Rough figures, taken from calculations and perturbed at random

According to approximate HSE, a defect pair of a vacancy on the Al sublattice and a Ge substitutional on Al in sapphire (alumina) (remark: Ge_Al–v_Al(-4) may not be converged; Ge_Al–v_Al can rearrange into a lower defect; v_Al can rearrange into a lower defect) has a binding energy (positive if they attract) (Ge_Al(-1) + v_Al(-3) → Ge_Al–v_Al(-4)) of -0.65 eV.
At the approximate HSE level, a defect pair of interstitial H and a N substitutional on C in 4H-silicon carbide shows a binding energy (positive if they attract) (between neutral defects) of 2.72 eV.
At the approximate HSE level, Al on Ga's site next to Mn on Ga's site in wurtzite GaN (P63mc) shows a binding energy (positive if they attract) (between neutral defects) of -0.07 eV.
According to approximate HSE, a defect pair of a N substitutional on O and a F substitutional on O in α-quartz silica (#154) (remark: F_O–N_O(+1) has rearranged away from the named sites) has a binding energy (positive if they attract) (F_O(+1) + N_O(0) → F_O–N_O(+1)) of 1.1 eV.
At the approximate HSE level, a defect pair of interstitial H and a vacancy in diamond cubic silicon shows a binding energy (positive if they attract) (Fermi level at the valence band's top) of 1.41 eV.
At the approximate HSE level, a defect pair of an Y substitutional on Hf and a F substitutional on O in polar orthorhombic hafnium oxide (#29) shows a binding energy (positive if they attract) (F_O(-1) + Y_Hf(-1) → F_O–Y_Hf(-2)) of -0.04 eV.
According to approximate HSE, P on Si's site next to a vacancy of Si in beta-Si3N4 (P63/m) (remark: the host may rearrange around P_Si–v_Si(-2); P_Si–v_Si can rearrange into a lower defect; v_Si can rearrange into a lower defect) has a binding energy (positive if they attract) (P_Si(+1) + v_Si(-3) → P_Si–v_Si(-2)) of 2.57 eV.